Surrogate-model predictions

[estimated r2SCAN+rVV10] cubic TiC(100)/orthorhombic BaPd(010) stack: ideal work of separation = 1.05 J/m2
[estimated r2SCAN+rVV10] orthorhombic VB(010)/hexagonal ZrNi3(10-10) stack: ideal work of separation = 5.13 J/m2